Surrogate-model predictions

We ran ML-predicted r2SCAN+rVV10 on monoclinic V₂O₅(001) with a cubic ScS(100) overlayer (remark: this method failed a lab check: work of separation) and found that its work per unit area to separate the interface into two free surfaces is 2.04 J m-2.
When fcc Rh(111) with a CsCl-type NdHg(100) overlayer is calculated with ML-predicted r2SCAN+rVV10, the work per unit area to separate the interface into two free surfaces is 4.1 J m-2.
We ran ML-predicted r2SCAN+rVV10 on L12 VIr₃(100) with an AlB2-type YbSi₂(101̄1) overlayer and found that its work per unit area to separate the interface into two free surfaces is 4.72 J m-2.
When cubic NdB₆(111) with a cubic VN(100) overlayer is calculated with ML-predicted r2SCAN+rVV10, the work per unit area to separate the interface into two free surfaces is 1.42 J m-2.
When cubic AgSbF₆(110) with a C40 NbGe₂(101̄0) overlayer is calculated with ML-predicted r2SCAN+rVV10 (remark: this method failed a lab check: work of separation), the work per unit area to separate the interface into two free surfaces is 2.12 J m-2.
When L12 HfIr₃(111) with a CsCl-type LiTl(100) overlayer is calculated with ML-predicted r2SCAN+rVV10, the work per unit area to separate the interface into two free surfaces is 2.57 J m-2.
We ran ML-predicted r2SCAN+rVV10 on tetragonal LaCuOS(001) with a perovskite Ti₃AlN(100) overlayer (remark: this method failed a lab check: work of separation) and found that its work per unit area to separate the interface into two free surfaces is 2.9 J m-2.
We ran ML-predicted r2SCAN+rVV10 on rhombohedral BiFeO₃(112̄0) with a cubic CeO₂(110) overlayer and found that its work per unit area to separate the interface into two free surfaces is 1.83 J m-2.
When hexagonal LaGa₂(0001) with a hexagonal WC(101̄1) overlayer is calculated with ML-predicted r2SCAN+rVV10, the work per unit area to separate the interface into two free surfaces is 3.1 J m-2.
When NaCl-type NdSb(100) with a cubic ZrMo₂(111) overlayer is calculated with ML-predicted r2SCAN+rVV10, the work per unit area to separate the interface into two free surfaces is 2.57 J m-2.
When Y(0001) on top of MgTiO₃(0001) is calculated with ML-predicted r2SCAN+rVV10 (remark: this method failed a lab check: a work of adhesion's change between two substrates), the reversible work per unit area to separate the interface into two free surfaces is 2.31 J m-2.
We ran ML-predicted r2SCAN+rVV10 on tetragonal MgF₂(100) with a tetragonal TiSb₂(110) overlayer (remark: this method failed a lab check: work of separation) and found that its work per unit area to separate the interface into two free surfaces is 0.84 J m-2.
We ran ML-predicted r2SCAN+rVV10 on trigonal SrMg₂Sb₂(101̄1) with a hcp Os(0001) overlayer (remark: this method failed a lab check: work of separation) and found that its work per unit area to separate the interface into two free surfaces is 1.59 J m-2.
When Ga(010) on top of NbSi₂(0001) is calculated with ML-predicted r2SCAN+rVV10 (remark: this method has passed no lab check, and failed one on pairs that react), the reversible work per unit area to separate the interface into two free surfaces is 2.4 J m-2.
When tetragonal Cu₂CdSiTe₄(103) with a cubic TiC(100) overlayer is calculated with ML-predicted r2SCAN+rVV10 (remark: this method failed a lab check: work of separation), the work per unit area to separate the interface into two free surfaces is 0.85 J m-2.
When ε-GaSe(0001) with an orthorhombic V₂C(010) overlayer is calculated with ML-predicted r2SCAN+rVV10 (remark: this method failed a lab check: work of separation), the work per unit area to separate the interface into two free surfaces is 1.21 J m-2.
When cubic GaN(110) with a palmierite-type Sr₃V₂O₈(011̄2) overlayer is calculated with ML-predicted r2SCAN+rVV10, the work per unit area to separate the interface into two free surfaces is 1.28 J m-2.
We ran ML-predicted r2SCAN+rVV10 on fcc Ac(100) with a body-centered tetragonal In(101) overlayer and found that its work per unit area to separate the interface into two free surfaces is 1.7 J m-2.
When Imm2 Cu2SnTe3(101) on Im-3m Mo(111) is calculated with ML-predicted r2SCAN+rVV10, the work per unit area to separate the interface into two free surfaces is 2.9 J m-2.
We ran ML-predicted r2SCAN+rVV10 on P63/mcm Y5Si3(0001) on Fm-3m Rb2O(111) (remark: this method failed a lab check: work of separation) and found that its work per unit area to separate the interface into two free surfaces is 1.5 J m-2.
When I-42d ZnSnP2(110) on I-42d CuInSe2(110) is calculated with ML-predicted r2SCAN+rVV10, the work per unit area to separate the interface into two free surfaces is 1.45 J m-2.
When Pm-3m LuPd(110) on P63/mmc Ru(0001) is calculated with ML-predicted r2SCAN+rVV10, the work per unit area to separate the interface into two free surfaces is 3.88 J m-2.
When cubic BeS(100) with a fcc Cu(111) overlayer is calculated with ML-predicted r2SCAN+rVV10 (remark: this method failed a lab check: work of separation), the work per unit area to separate the interface into two free surfaces is 1.26 J m-2.
We ran ML-predicted r2SCAN+rVV10 on Au(001) on top of corundum-structured Al₂O₃(112̄0) (remark: this method failed a lab check: a work of adhesion's change between two substrates) and found that its reversible work per unit area to separate the interface into two free surfaces is 0.76 J m-2.
We ran ML-predicted r2SCAN+rVV10 on rhombohedral RbSmO₂(0001) with a monoclinic Nb₂O₅(001) overlayer and found that its work per unit area to separate the interface into two free surfaces is 0.5 J m-2.
We ran ML-predicted r2SCAN+rVV10 on kesterite Cu₂ZnSnS₄(100) with a rhombohedral B(011̄2) overlayer and found that its work per unit area to separate the interface into two free surfaces is 2.31 J m-2.
When La(111) on HfC(110) (rock salt structure) is calculated with ML-predicted r2SCAN+rVV10 (remark: this method has passed no lab check, and failed one on pairs that react), the reversible work per unit area to separate the interface into two free surfaces is 3.72 J m-2.
When Cmc21 Cs2S3(010) on I-42d SiO2(110) is calculated with ML-predicted r2SCAN+rVV10, the work per unit area to separate the interface into two free surfaces is 0.64 J m-2.
When Fd-3m MgRh2O4(110) on F-43m BAs(110) is calculated with ML-predicted r2SCAN+rVV10, the work per unit area to separate the interface into two free surfaces is 2.59 J m-2.
When tetragonal Cu₂HgGeS₄(110) with a fcc Au(111) overlayer is calculated with ML-predicted r2SCAN+rVV10 (remark: this method failed a lab check: work of separation), the work per unit area to separate the interface into two free surfaces is 1 J m-2.
When hexagonal BaAgP(101̄0) with a SiC(110) [F4̄3m] overlayer is calculated with ML-predicted r2SCAN+rVV10, the work per unit area to separate the interface into two free surfaces is 1.32 J m-2.
We ran ML-predicted r2SCAN+rVV10 on cubic ZrIr₃(100) with a tetragonal V₃B₂(201) overlayer and found that its work per unit area to separate the interface into two free surfaces is 5.83 J m-2.